{"compound": "amorphous Ge17Sb10Se39S34", "method": "ML-r2SCAN+D3", "remark": "a learned potential made the glass", "formation energy [eV atom⁻¹]": -0.15}
{"compound": "CrO₆PbW₂", "space_group": "P2₁/c", "method": "ML-r2SCAN+U", "modulus of elasticity in shear [GPa]": 72}
{"compound": "C₁₃H₂₂O₅(100) surface", "space_group": "I4̄3d", "system": "from the bulk band edges", "method": "ML-r2SCAN", "IP [eV]": 5.80}
{"compound": "Bi₁₆Nb₁₂Tl", "space_group": "P3̄", "method": "ML-r2SCAN+rVV10", "modulus of elasticity in shear [GPa]": 29.8}
{"compound": "Ba6Ag2Ga", "space_group": "Fmmm", "method": "ML-r2SCAN+rVV10", "bulk modulus K [GPa]": 15.8}
{"compound": "amorphous 46HfO₂-40ZrO₂-14SiO₂ (mol%)", "method": "ML-r2SCAN+rVV10", "remark": "a learned potential made the glass", "volumetric mass density [g/cm3]": 6.89}
{"compound": "Br₃H₄NPb", "space_group": "Pnma", "method": "ML-DD-r2SCANH with spin-orbit coupling", "predicted E_gap [eV]": 4.09}
{"compound": "single-layer phosphorene contacted by ZrTe₂", "method": "ML-r2SCAN+rVV10", "unrelaxed work of separation W_sep [J/m²]": 0.28}
{"compound": "B₈C₁₂Ca₃Na", "space_group": "Pmm2", "method": "ML-r2SCAN", "modulus of elasticity in shear [GPa]": 88}
{"compound": "Ba7SrPb24S32", "space_group": "Cmmm", "method": "ML-r2SCAN+rVV10", "formation enthalpy [eV atom⁻¹]": -1.13}
{"compound": "Si₃Ti₂Zr₃", "space_group": "Fmm2", "method": "ML-r2SCAN", "intraband plasma frequency [eV]": 2.63}
{"compound": "P63/mmc YSF(10-10) on Im-3m Nb(111)", "method": "ML-r2SCAN+rVV10", "remark": "this method failed a lab check", "work per unit area to separate the interface into two free surfaces [J/m²]": 1.42}